Neural-network predictions for materials that may not exist (not simulated directly):

amorphous In65Al26Zn9 oxide by ML-r²SCAN (remark: a learned potential made the glass) → static dielectric constant 14
Zr0.73B0.27O0.676N0.793 glass by ML-r²SCAN (remark: a learned potential made the glass) → static dielectric constant 24
(TiO2)0.63(BaO)0.37 glass by ML-r²SCAN (remark: a learned potential made the glass) → static dielectric constant 18
(ZrO2)0.802(Ta2O5)0.138(Y2O3)0.06 glass by ML-r²SCAN (remark: a learned potential made the glass) → static dielectric constant 23